Estimates for ideal, clean interfaces

ML-r2SCAN+rVV10 run on hexagonal Zr3Al3C5(0001)/TiSi2(111) (Fddd) junction finished: separation work = 2.12 J m-2